Estimates, from a fitted model

# ML-estimated band gap E_g [eV]; ML-estimated heat of formation [eV/atom]; ML-estimated Debye temperature θ_D [K]; ML-estimated high-frequency dielectric constant
LiO12Ta3Y4, 2.36 -3.41 438 4.45
Sr0.1764Ba1.5876H2.529I, 3.05 -1.10 206 4.34
RbHoW2O6, 0.89 -2.55 394 5.4
Cd0.08Fe0.92Br2, 3.89 -0.84 162 3.93
Pr0.92Nd0.08Cl3O9, 6.79 -0.77 260 2.83
cubic W2Dy2O7 (Fd-3m, no. 227), 0.34 -2.90 413 5.5
Fe3Ca4Rb3As5S10, 1.38 -1.18 239 5.7
Pb5CrF19, 3.07 -2.27 190 2.96